# Estimates from a network trained on simulations

ML-r2SCAN run on CuAl5Se8(100) (space group C2), from the bulk band edges finished: ionisation energy = 5.60 eV
ML-r2SCAN run on CaPbO3(0001) (space group R-3), from the bulk band edges finished: ionisation energy = 4.76 eV
ML-r2SCAN run on V3AsTe3(11-21) (space group P63/m), from the bulk band edges finished: ionisation energy = 4.97 eV
ML-HSE06 run on CoF3(001) (space group C2), from the bulk band edges finished: ionisation energy = 11.46 eV
ML-r2SCAN run on Bi2ZrTiO7 (space group P1), (011) surface, from the bulk band edges finished: ionisation energy = 6.13 eV
ML-r2SCAN run on CaHf4V3P3O24(01-12) (space group R-3), from the bulk band edges finished: ionisation energy = 8.37 eV
ML-r2SCAN run on Mg2MoO5(001) (space group Cmcm), from the bulk band edges finished: ionisation energy = 7.54 eV
ML-r2SCAN run on BAsO3(10-11) (space group R3), from the bulk band edges finished: ionisation energy = 7.12 eV
ML-r2SCAN run on Cs2Ti6Te13(010) (space group C2/m), from the bulk band edges finished: ionisation energy = 4.45 eV
ML-HSE06 run on Mn3Fe4P6O24(01-1) (space group P-1), from the bulk band edges finished: ionisation energy = 7.63 eV
ML-r2SCAN+U run on MgCa2O6·4H2O(100) (space group C2/c), from the bulk band edges finished: ionisation energy = 5.50 eV
ML-HSE06 run on Bi6TeO12(11-20) (space group R-3), from the bulk band edges finished: ionisation energy = 5.54 eV
ML-HSE06 run on YAg(TiO3)2 (space group C2/c), (111) surface, from the bulk band edges finished: ionisation energy = 6.94 eV
ML-HSE06 run on ZnCrNbO6(100) (space group P42nm), from the bulk band edges finished: ionisation energy = 7.90 eV
ML-r2SCAN run on SrSn(SbO4)2 (space group C2/c), (100) surface, from the bulk band edges finished: ionisation energy = 4.91 eV
ML-HSE06 run on Pb3YbSn2S8(011) (space group P1), from the bulk band edges finished: ionisation energy = 5.45 eV
ML-HSE06 run on Al2GeTe(101) (space group I-42d), from the bulk band edges finished: ionisation energy = 5.08 eV
ML-r2SCAN run on CaPdIrO6 (space group P-31c), (10-11) surface, from the bulk band edges finished: ionisation energy = 6.48 eV
ML-HSE06 run on Sm2OSeF2 (space group R-3m), (10-14) surface, from the bulk band edges (remark: 4f levels left out) finished: ionisation energy = 5.90 eV
ML-r2SCAN run on MgGa2C2 (space group Pnnm), (010) surface, from the bulk band edges finished: ionisation energy = 3.52 eV
ML-r2SCAN+rVV10 run on Na4Ag2AsP(100) (space group Amm2), from the bulk band edges finished: ionisation energy = 2.82 eV
ML-r2SCAN run on VRuP(110) (space group F-43m), from the bulk band edges finished: ionisation energy = 4.37 eV
ML-HSE06 run on CH3KO4S(110) (space group P21/c), from the bulk band edges finished: ionisation energy = 7.75 eV
ML-HSE06 run on Ba2CdAl6S12(0001) (space group R-3), from the bulk band edges finished: ionisation energy = 5.97 eV
ML-r2SCAN run on KInP2O7(010) (space group P21/c), from the bulk band edges finished: ionisation energy = 7.40 eV
ML-HSE06 run on Sn(CO3)2(2-1-16) (space group R-3), from the bulk band edges finished: ionisation energy = 9.70 eV
ML-HSE06 run on KGaMo2O8(31-1) (space group C2/m), from the bulk band edges finished: ionisation energy = 9.04 eV
ML-r2SCAN run on AgSiF5(10-1) (space group C2/c), from the bulk band edges finished: ionisation energy = 7.50 eV
ML-r2SCAN run on CrCN2(10-14) (space group R-3m), from the bulk band edges finished: ionisation energy = 5.18 eV
ML-HSE06 run on PtP2O6(001) (space group C2), from the bulk band edges finished: ionisation energy = 8.79 eV
ML-HSE06 run on Rb4MoO2N2(10-1) (space group P-1), from the bulk band edges finished: ionisation energy = 2.59 eV
ML-r2SCAN+U run on AlMoO4(110) (space group P4/nmm), from the bulk band edges finished: ionisation energy = 6.92 eV